Estimated by a model fitted to DFT

crystal  symmetry  case  theory  result
alpha-quartz SiO2  P3221  As on Si's site next to Ga on O's site  ML-predicted DFT-HSE06  binding energy (positive if they attract) (As_Si(+1) + Ga_O(+2) → As_Si–Ga_O(+3)) 0.55 eV
zinc-blende gallium monoarsenide  -  substitutional Ca impurity at the Ga site paired with a substitutional Zr impurity at the Ga site  ML-estimated DFT-HSE06  binding energy (positive if they attract) (Ca_Ga(-1) + Zr_Ga(+1) → Ca_Ga–Zr_Ga(0)) 0.3 eV
cuprite red copper oxide  -  substitutional C impurity at the Cu site paired with a substitutional Ni impurity at the Cu site  estimated DFT-HSE06  binding energy (positive if they attract) (C_Cu(-1) + Ni_Cu(0) → C_Cu–Ni_Cu(-1)) 0.55 eV
HfO2  Pca21  Si on Hf's site next to interstitial Li  estimated DFT-HSE06  binding energy (positive if they attract) (between neutral defects) 1.55 eV
4H-SiC  P63mc  Bi on C's site next to interstitial F  ML-DFT-HSE06  binding energy (positive if they attract) (Bi_C(-1) + F_i(-1) → Bi_C–F_i(-2)) 0.32 eV
zinc-blende Si₀.₅Ge₀.₅  -  substitutional Bi impurity at the Ge site paired with a substitutional P impurity at the Ge site, alloy in an ordered configuration  ML-DFT-HSE06  binding energy (positive if they attract) (Bi_Ge(+1) + P_Ge(+1) + e⁻ → Bi_Ge–P_Ge(+1)) -0.01 eV
sphalerite-type cadmium(II) telluride  -  substitutional Br impurity at the Te site paired with a substitutional Si impurity at the Cd site  surrogate DFT-HSE06  binding energy (positive if they attract) (Br_Te(+1) + Si_Cd(+2) → Br_Te–Si_Cd(+3)) -0.65 eV
2H-tungsten(IV) selenide  -  substitutional Fe impurity at the W site paired with a substitutional Ta impurity at the W site  ML-estimated DFT-HSE06  binding energy (positive if they attract) (Fe_W(0) + Ta_W(-1) → Fe_W–Ta_W(-1)) -0.05 eV
bixbyite In2O3  Ia-3  Ga on In's site next to interstitial N  ML-DFT-HSE06  binding energy (positive if they attract) (Fermi level at the conduction band's bottom) 0.28 eV
wurtzite aluminium nitride  -  substitutional Mn impurity at the Al site paired with N on the Al site  surrogate DFT-HSE06  binding energy (positive if they attract) (Mn_Al(-1) + N_Al(-3) → Mn_Al–N_Al(-4)) -0.44 eV
wurtzite GaN  P63mc  S on N's site next to Zr on Ga's site  ML-estimated DFT-HSE06  binding energy (positive if they attract) (S_N(+1) + Zr_Ga(+1) → S_N–Zr_Ga(+2)) -0.73 eV
wurtzite zinc monoxide  -  interstitial Cr atom paired with the Zn self-interstitial  estimated DFT-HSE06  binding energy (positive if they attract) (Cr_i(+2) + Zn_i(+2) → Cr_i–Zn_i(+4)) -1.35 eV
InGaZnO₄ (indium gallium zinc oxide)  P2/m  substitutional Fe impurity at the In site paired with a substitutional La impurity at the In site, alloy in an ordered configuration  ML-DFT-HSE06  binding energy (positive if they attract) (between neutral defects) 0.16 eV
sapphire (aluminum(III) oxide)  -  substitutional Hf impurity at the Al site paired with a substitutional Li impurity at the Al site  ML-estimated DFT-HSE06  binding energy (positive if they attract) (between neutral defects) 6.54 eV
diamond cubic elemental silicon  Fd-3m  Sn substitutional paired with an interstitial Fe atom  ML-predicted DFT-HSE06  binding energy (positive if they attract) (Fermi level at the conduction band's bottom) -0.01 eV
zinc-blende gallium monophosphide  F-43m  substitutional N impurity at the P site paired with a substitutional W impurity at the Ga site  estimated DFT-HSE06  binding energy (positive if they attract) (N_P(0) + W_Ga(0) → N_P–W_Ga(0)) 0.46 eV
CuAu-I ordered In₀.₅Ga₀.₅As  -  substitutional P impurity at the Ga site paired with a substitutional Re impurity at the In site, alloy in an ordered configuration  surrogate DFT-HSE06  binding energy (positive if they attract) (P_Ga(+1) + Re_In(0) → P_Ga–Re_In(+1)) 0.22 eV
molybdenite (moly disulfide)  P6₃/mmc  substitutional Ca impurity at the Mo site paired with a substitutional F impurity at the S site  ML-predicted DFT-HSE06  binding energy (positive if they attract) (between neutral defects) 2.29 eV
zinc-blende boron monoarsenide  -  substitutional Cl impurity at the As site paired with a substitutional S impurity at the As site  ML-predicted DFT-HSE06  binding energy (positive if they attract) (between neutral defects) 0.6 eV
zinc-blende ZnS  F-43m  interstitial H atom paired with an interstitial vanadium atom  surrogate DFT-HSE06  binding energy (positive if they attract) (Fermi level at the conduction band's bottom) 0.78 eV
zinc-blende ZnSe  F-43m  substitutional P impurity at the Se site paired with a substitutional S impurity at the Se site  surrogate DFT-HSE06  binding energy (positive if they attract) (Fermi level at the valence band's top) 0.25 eV
zinc-blende aluminium arsenide  F-43m  substitutional Sc impurity at the Al site paired with an interstitial O atom  ML-estimated DFT-HSE06  binding energy (positive if they attract) (between neutral defects) 0.31 eV
monoclinic gallium sesquioxide  -  substitutional Ta impurity at the Ga site paired with the O self-interstitial  estimated DFT-HSE06  binding energy (positive if they attract) (Ta_Ga(+2) + O_i(-2) → Ta_Ga–O_i(0)) 2.87 eV
tetragonal SrTiO3  I4/mcm  Ga on Ti's site next to interstitial Mn  ML-predicted DFT-HSE06  binding energy (positive if they attract) (Ga_Ti(-1) + Mn_i(+1) → Ga_Ti–Mn_i(0)) 0.26 eV
rutile tin(IV) oxide  -  substitutional Ta impurity at the Sn site paired with an interstitial Mn atom  surrogate DFT-HSE06  binding energy (positive if they attract) (between neutral defects) 0.17 eV
monoclinic zirconium(IV) oxide  P2₁/c  substitutional C impurity at the O site paired with an interstitial K atom  surrogate DFT-HSE06  binding energy (positive if they attract) (between neutral defects) 2.63 eV
2H-tungsten(IV) sulfide  P6₃/mmc  substitutional Cl impurity at the S site paired with a substitutional Na impurity at the W site  ML-predicted DFT-HSE06  binding energy (positive if they attract) (between neutral defects) 2.7 eV
alpha-tin(II) oxide  P4/nmm  substitutional Al impurity at the Sn site paired with an interstitial Li atom  ML-estimated DFT-HSE06  binding energy (positive if they attract) (Al_Sn(0) + Li_i(+1) → Al_Sn–Li_i(+1)) 0.13 eV
rhombohedral lanthanum aluminium oxide  -  substitutional Zn impurity at the La site paired with a vacant Al site  ML-predicted DFT-HSE06  binding energy (positive if they attract) (Zn_La(-1) + v_Al(0) → Zn_La–v_Al(-1)) 0.65 eV
rutile germanium(IV) oxide  P4₂/mnm  substitutional Ag impurity at the Ge site paired with a substitutional Sc impurity at the Ge site  surrogate DFT-HSE06  binding energy (positive if they attract) (Ag_Ge(-3) + Sc_Ge(-1) → Ag_Ge–Sc_Ge(-4)) -1.06 eV
MgO (magnesium monoxide)  Fm-3m  substitutional Li impurity at the Mg site paired with a substitutional Sn impurity at the Mg site  estimated DFT-HSE06  binding energy (positive if they attract) (Li_Mg(-1) + Sn_Mg(0) → Li_Mg–Sn_Mg(-1)) 0.18 eV
C  Fd-3m  Ti on C's site next to interstitial Li  ML-predicted DFT-HSE06  binding energy (positive if they attract) (Ti_C(0) + Li_i(0) → Ti_C–Li_i(0)) 2.21 eV